Q: What does ML-r2SCAN+rVV10 give for Mo4InPdLa2 (P-4m2, #115)?
A: The ε_2^inter(1.25 eV) is 37.0.

Task: estimate the ML-r²SCAN result for Sc4Rh2PAl (R-3m, #166).
Answer: ε_2^inter(1.25 eV) 17.3

Q: What does ML-r²SCAN give for Y6PdAl2 (P42/mnm)?
A: The ε_2^inter(1.25 eV) is 30.6.

Task: estimate the ML-r²SCAN result for Pd2Cu4Ti3Sr6 (Pm, #6).
Answer: ε_2^inter(1.25 eV) 23.3